formula & space group & theory & result \\
\hline
Cr$_8$NiBi$_4$Sb$_2$Se$_6$ & #10 & ML-r²SCAN+rVV10 & rms Fermi velocity 3.74 ×10⁵ m/s \\
Sc$_6$Ga$_3$Co$_7$Si$_6$Ge$_2$ & #71 & ML-r2SCAN & net magnetic moment 0.000 μB per atom \\
Mg$_3$NiIr$_2$Ru$_3$ & #2 & ML-r2SCAN & interband ε2 (0.5 eV) 75 \\
Gd8Mg2Nb12Cu3Si5 & R3m & ML-r2SCAN & states at Fermi level with spin-orbit coupling 0.67 per eV per atom \\